{"formula": "Mo₄ZnGaC₂", "sg": "P-6m2", "xc": "ML-r²SCAN", "universal anisotropy index A^U": 0.22}
{"formula": "Rb₃Li₃TeAs₂O₃", "sg": "P-62m", "xc": "ML-r²SCAN+rVV10", "universal anisotropy index A^U": 0.7}
{"formula": "InAl3Si2", "sg": "P6/mmm", "xc": "ML-r²SCAN", "universal anisotropy index A^U": 1.2}
{"formula": "CaLa₂Zn₄Si₄", "sg": "Immm", "xc": "ML-r²SCAN", "universal anisotropy index A^U": 0.17}